Neural-network predictions for possibly hypothetical materials:

formula & symmetry & system & theory & remark & result \\
\hline
InGa3(BO3)4 & R32 & - & ML-r2SCAN+rVV10 & - & average electron effective mass 0.50 mₑ \\
Si₁₋ₓGeₓ (x = 0.625)/germanium interface on a (001) Si₀.₇₅Ge₀.₂₅ substrate & - & - & ML-HSE06 + SOC & this method failed a lab check & conduction-band edge of Ge above that of Si₀.₃₇₅Ge₀.₆₂₅ 0.16 eV \\
2L-BiSe₂O₅(OH) & - & - & ML-r2SCAN+rVV10 & this method failed a lab check & work of separation 0.300 J/m^2 \\
GeMo₂O₅ & C2/c, #15 & - & ML-HSE06 & - & estimated E_g 1.97 eV \\
Fr₃ZnBr₅ & I4/mcm, #140 & - & ML-HSE06 & - & ε_∞ 2.92 \\
C₈H₆ClI & P1, #1 & - & ML-HSE06+D3 & - & estimated E_g 3.88 eV \\
PH₃₂S₅N₉ & C2, #5 & - & ML-r2SCAN+rVV10 & - & estimated E_g 3.63 eV \\
PrGaO3 & Pnma & - & ML-HSE06 & - & ε_∞ 4.24 \\
amorphous SiO2/HfO2 with an oxide layer of 75% Dy and 25% Nd & - & - & ML-r²SCAN & a learned potential made the glass; this method failed a lab check; the HfO2 is largely crystalline & threshold voltage shift -0.440 V \\
K₄Mg₂OSe₃ & R3c, #161 & interstitial magnesium diffusion, ion charge: 2, path: the easiest & ML-HSE06 on a learned potential's paths & - & diffusion energy barrier 0.71 eV \\
SrPtH₃ & Pm3̄m, #221 & (221) slab & ML-r²SCAN & - & workfunction 2.96 eV \\
Hf₂N₂S(011̄1)/Sr₃As₄(010) interface & - & - & ML-r2SCAN+rVV10 with HSE06 band edges & - & valence-band edge of Hf₂N₂S above that of Sr₃As₄ -0.77 eV \\
TbIrN & Pnma, #62 & - & ML-GGA-PBEsol & 4f levels left out & estimated E_g 0.00 eV \\
Ag₁₀Si₄O₁₃ & P1̄, #2 & substitutional iodine on the oxygen site & ML-HSE06 & further charges may be stable & (0/+) charge transition level above the VBM 1.51 eV \\
Cr₂S₃ & Pbcn, #60 & (100) slab, from the bulk band edges & ML-HSE06 & - & valence band maximum below the vacuum level 6.16 eV \\
ScMnAlS₄ & Imma, #74 & - & ML-r²SCAN & without LO-TO splitting & ω_max(Γ) 419 1/cm \\
MgZrInAl & Pmmm, #47 & - & ML-r²SCAN & - & bulk modulus B 87 GPa \\
HfZr₂Ti₂₁O₄₈ & P2₁/c, #14 & - & ML-r2SCANh & - & estimated E_g 3.59 eV \\
Fr₃LiIrO₄ & C2/c, #15 & - & ML-r²SCAN & - & r2SCAN electronic dielectric constant 4.07 \\
a-SnO₂-SiO₂-TiO₂ (23 mol% SiO₂ and 5 mol% TiO₂, balance SnO₂) & - & - & ML-r²SCAN & a learned potential made the glass & static k value 12.1 \\
Bi₃SbTe₁₂As₄ & R3m, #160 & - & ML-rev-vdW-DF2 & - & estimated E_g 0.23 eV \\
Sr₂CaSc₂P₄ & C2/m, #12 & substitutional carbon on the phosphorus site & ML-HSE06 & further charges may be stable & (-/0) charge transition level above the VBM 0.21 eV \\
InP₁₋ₓSbₓ (x = 0.1875)/In₀.₅Ga₀.₅As₀.₈₇₅P₀.₁₂₅ interface on a (001) InP substrate & - & - & ML-HSE06 + SOC & this method failed a lab check & conduction-band edge of In₀.₅Ga₀.₅As₀.₈₇₅P₀.₁₂₅ above that of InP₀.₈₁₂₅Sb₀.₁₈₇₅ -0.14 eV \\
HgPt₄Ga₆ & P6̄m2, #187 & - & ML-r²SCAN & - & bulk modulus B 138 GPa \\
EuMnOSe & Cmc2₁, #36 & - & ML-HSE06 & - & ε_∞ 5.45 \\
a-SiO₂-Lu₂O₃-ZnO (20 mol% ZnO and 17.6 mol% Lu₂O₃, balance SiO₂) & - & - & ML-r2SCAN+rVV10 & a learned potential made the glass & mass per unit volume 4.90 g cm⁻³ \\
BiAuTe3Cl & P-3m1 & - & ML-HSE06 & - & estimated E_g 0.00 eV \\
Ca2GaPt2 & Immm & (013) surface & ML-GGA-PBEsol & - & surface formation energy 1.02 J/m^2 \\
VO(PO₄) & P4/n, #85 & substitutional titanium on the vanadium site & ML-HSE06 & further charges may be stable & (-/0) charge transition level above the VBM 0.83 eV \\
a-SiO₂-B₂O₃-Li₂O (20.8 mol% B₂O₃ and 13.4 mol% Li₂O, balance SiO₂) & - & - & ML-r²SCAN & a learned potential made the glass & static k value 4.61 \\
Bi₇Nb₃O₁₈ & P1, #1 & substitutional tungsten on the niobium site & ML-HSE06 & further charges may be stable & (0/+) charge transition level above the VBM 2.75 eV \\
Ga₃SnTe₄ & C2/m, #12 & - & ML-r2SCAN+rVV10 & without LO-TO splitting & ω_max(Γ) 256 1/cm \\